Machine-learning estimates, not calculations

[ML-predicted HSE06] zinc-blende ZnSe, complex of Mo on the Zn site and a K interstitial (remark: shallow levels aren't counted): transition level above valence band (+2/+1) = 0.9 eV
[ML-predicted HSE06] monoclinic ZrO2 (P21/c), C occupying one O site and an extra Cu atom between lattice sites on neighbouring sites (remark: shallow levels aren't counted): 0/-1 thermodynamic level below the CBM = 2.43 eV
[ML-predicted HSE06] zinc-blende CdTe, F atom at an interstitial site beside Mo on the Cd site (remark: shallow levels aren't counted): CBM-referenced depth of ε(0/-1) = 0.43 eV
[ML-estimated HSE06] Hf0.5Zr0.5O2 in hafnia's polar orthorhombic form, with Hf and Zr in alternate (001) planes, lanthanum on the hafnium site next to a silicon atom occupying a zirconium site: neutral complex dissociation energy = 0.99 eV
[ML-predicted HSE06] β-Ga2O3, sulfur replacing an oxygen atom beside substitutional arsenic on the gallium sublattice: fixed-charge binding energy (q = 0) = 0.28 eV
[ML-HSE06] Si2N2O (Cmc21), Ge on Si's site next to interstitial Li (remark: shallow levels aren't counted): ε(-1/-3) − E_V = 6.61 eV
[ML-HSE06] rutile SnO2, single P atom replacing Sn in the first coordination shell of F at an interstitial site (remark: shallow levels aren't counted): +1/0 ionization level above the VBM = 0.95 eV
[ML-estimated HSE06] 4H-SiC, nearest-neighbor pair of a K atom occupying a Si site and Ag on the C site: energy lowering upon pairing, Ag_C(0) + K_Si(0) → Ag_C–K_Si(0) = 3.5 eV
[ML-predicted HSE06] β-Si3N4 (P63/m), complex of Hf in place of one Si atom and Sr at a Si site (remark: shallow levels aren't counted): +1/0 ionization level above the VBM = 0.49 eV
[estimated HSE06] ceria (CeO2) (Fm-3m), Hf on Ce's site next to N on O's site (remark: shallow levels aren't counted): +2/-1 ionization level above the VBM = 1.81 eV
[ML-estimated HSE06] crystalline InGaZnO4, with Ga and Zn ordered in rows, Na replacing a Zn atom paired with O on the In site (remark: shallow levels aren't counted): energy of the +1/0 transition above the valence band top = 0.8 eV
[ML-r2SCAN] C, Fe interstitial, q = +2, diamond-cubic: long-range migration barrier = 2.2 eV
[ML-estimated r2SCAN] bcc Ta, substitutional H on the Ta sublattice diffusing with a Ta vacancy: energy barrier for diffusion (excluding formation) = 0.81 eV
[ML-predicted HSE06] anatase TiO2 (I41/amd), Al_Ti-Be_i pair: pair binding energy (Al_Ti(0) + Be_i(+2) → Al_Ti–Be_i(+2)) = 0.23 eV
[ML-predicted HSE06] α-quartz SiO2, first-neighbour pair formed by substitutional Cu on the Si site and Ge substituting for Si (remark: shallow levels aren't counted): ε(+1/0) − E_V = 0.26 eV
[ML-HSE06] sapphire (Al2O3), Be at a site normally held by Al immediately neighbouring a single Nb atom replacing Al: E_B (neutral) = 4.63 eV